Properties predicted by machine learning for known or invented materials.

Task: estimate the ML-r2SCAN meta-GGA result for TaAgW3O12 (space group Pm-3m) (remark: without LO-TO splitting).
Answer: top optical phonon 1065 cm-1